Surrogate-model predictions

crystal & theory & remark & ideal work of separation (W$_{sep}$) [J m⁻²] \\
\hline
hexagonal CuScO$_2$ (10-10) grown on orthorhombic Sr$_2$SnS$_4$ (010) & surrogate r2SCAN+rVV10 & - & 0.49 \\
cubic SrMg (110) grown on tetragonal Mo$_5$Si$_3$ (110) & surrogate r2SCAN+rVV10 & - & 2.17 \\
Pm-3m YZn(111) on Fm-3m LaP(100) & surrogate r2SCAN+rVV10 & this method failed a lab check: work of separation & 1.71 \\
α-Ti$_3$AlC$_2$ (0001) grown on rhombohedral Ba$_3$Nb$_2$O$_8$ (0001) & surrogate r2SCAN+rVV10 & this method failed a lab check: work of separation & 0.45 \\